Estimated by a model fitted to DFT

Q: What does ML-estimated HSE06 give for a Cr_i interstitial paired with an extra, interstitial Fe atom in monoclinic HfO2 (remark: shallow levels aren't counted)?
A: The energy of the +6/+5 transition above the valence band top is 1.31 eV.

Q: What does ML-estimated HSE06 give for a complex of aluminum replacing a silicon atom and antimony at a carbon site in 4H-SiC?
A: The binding energy of the +1 complex is 1.1 eV.